Surrogate-model predictions for possibly hypothetical materials (not simulated directly)

ML-DFT-r2SCAN run on hafnium metal (Hf) (No. 194), dilute solid solution of ruthenium finished: solution enthalpy referenced to the pure solute element = 0.5 eV